triclinic B2C4CuF4STe in P-1, No. 2 by ML-r2SCAN+rVV10 shifted to the HSE06 gap → estimated optical absorption onset relative to Eg 0.208 eV